Crystal & Method & Remark & Conduction band discontinuity ΔEc (positive if higher in LaAl0.5Y0.5O3) [eV] \\
\hline
Ba0.5Sr0.5ZrO3/LaAl0.5Y0.5O3 on KTa0.5Nb0.5O3(001) & an ML model of a dielectric-dependent hybrid + spin-orbit coupling & this method failed a lab check & 1.6 \\